Machine-learning estimates, not calculations

{"formula": "cubic zirconium carbide (100) covered by hexagonal titanium monoselenide (10-10)", "xc": "ML-predicted r2SCAN+rVV10", "work of separation per unit area [J/m2]": 1.5}
{"formula": "P63/mmc V2GaC(10-10) on P4/mmm FeNi(101)", "xc": "ML-predicted r2SCAN+rVV10", "work of separation per unit area [J/m2]": 2.4}
{"formula": "cubic HfPdSn(110) covered by hexagonal magnesium(0001)", "xc": "ML-predicted r2SCAN+rVV10", "remark": "this method failed a lab check: work of separation", "work of separation per unit area [J/m2]": 2}
{"formula": "AgMg(110)–SnO2-ended cubic perovskite-structured barium stannate (001) interface", "xc": "ML-predicted r2SCAN+rVV10", "remark": "this method failed a lab check: a work of adhesion's change between two substrates", "interface separation energy [J/m2]": 2.1}
{"formula": "cubic silver chloride (100) covered by tetragonal Hf₂Ge(211)", "xc": "ML-predicted r2SCAN+rVV10", "remark": "this method failed a lab check: work of separation", "work of separation per unit area [J/m2]": 1.9}
{"formula": "Pna21 ZnCl2(010) on Fm-3m KCl(110)", "xc": "ML-predicted r2SCAN+rVV10", "work of separation per unit area [J/m2]": 0.5}
{"formula": "La(001) on RuB2(210) (ruthenium diboride structure)", "xc": "ML-predicted r2SCAN+rVV10", "remark": "this method has passed no lab check, and failed one on pairs that react", "interface separation energy [J/m2]": 3.1}
{"formula": "cubic ytterbium(111) covered by tetragonal Ti₄O₅(001)", "xc": "ML-predicted r2SCAN+rVV10", "work of separation per unit area [J/m2]": 1.6}
{"formula": "cubic YNi₂(111) covered by cubic platinum(100)", "xc": "ML-predicted r2SCAN+rVV10", "work of separation per unit area [J/m2]": 4.7}
{"formula": "cubic cesium zirconium chloride (100) covered by cubic V₃Ge(100)", "xc": "ML-predicted r2SCAN+rVV10", "remark": "this method failed a lab check: work of separation", "work of separation per unit area [J/m2]": 0.4}
{"formula": "tetragonal cadmium germanium arsenide (110) covered by cubic MgAu(100)", "xc": "ML-predicted r2SCAN+rVV10", "remark": "this method failed a lab check: work of separation", "work of separation per unit area [J/m2]": 1.5}
{"formula": "monoclinic hafnium oxide (11-1) covered by tetragonal tantalum tetratelluride (100)", "xc": "ML-predicted r2SCAN+rVV10", "remark": "this method failed a lab check: work of separation", "work of separation per unit area [J/m2]": 0.4}
{"formula": "I4/mcm CuAl2(110) on Pm-3m Ni3Ge(100)", "xc": "ML-predicted r2SCAN+rVV10", "work of separation per unit area [J/m2]": 5}
{"formula": "P6422 TaSi2(0001) on Fm-3m RbH(100)", "xc": "ML-predicted r2SCAN+rVV10", "remark": "this method failed a lab check: work of separation", "work of separation per unit area [J/m2]": 1.2}
{"formula": "monoclinic zirconium molybdate (001) covered by orthorhombic YGe₃(010)", "xc": "ML-predicted r2SCAN+rVV10", "remark": "this method failed a lab check: work of separation", "work of separation per unit area [J/m2]": 2.8}
{"formula": "P6/mmm HfB2(10-11) on I-42d ZnSnSb2(110)", "xc": "ML-predicted r2SCAN+rVV10", "remark": "this method failed a lab check: work of separation", "work of separation per unit area [J/m2]": 1.6}
{"formula": "hexagonal niobium nitride (10-10) covered by tetragonal ditantalum silicide (101)", "xc": "ML-predicted r2SCAN+rVV10", "work of separation per unit area [J/m2]": 3.6}
{"formula": "Fm-3m Ag(100) on Fm-3m Co2MnGa(110)", "xc": "ML-predicted r2SCAN+rVV10", "work of separation per unit area [J/m2]": 2.6}
{"formula": "orthorhombic strontium hydride (100) covered by cubic ScRh₃(110)", "xc": "ML-predicted r2SCAN+rVV10", "remark": "this method failed a lab check: work of separation", "work of separation per unit area [J/m2]": 2.1}
{"formula": "hexagonal cadmium sulfide (11-20) covered by orthorhombic germanium monosulfide (100)", "xc": "ML-predicted r2SCAN+rVV10", "work of separation per unit area [J/m2]": 0.3}
{"formula": "cubic zinc telluride (100) covered by cubic MgRh₂O₄(100)", "xc": "ML-predicted r2SCAN+rVV10", "work of separation per unit area [J/m2]": 2.3}
{"formula": "Pm-3m TiRu(111) on I4/mmm Ba2HfS4(101)", "xc": "ML-predicted r2SCAN+rVV10", "remark": "this method failed a lab check: work of separation", "work of separation per unit area [J/m2]": 2.4}
{"formula": "cubic germanium(111) covered by hexagonal molybdenum diselenide (0001)", "xc": "ML-predicted r2SCAN+rVV10", "work of separation per unit area [J/m2]": 0.5}
{"formula": "cubic MgPd(100) covered by hexagonal Ru₂B₃(10-12)", "xc": "ML-predicted r2SCAN+rVV10", "work of separation per unit area [J/m2]": 3.3}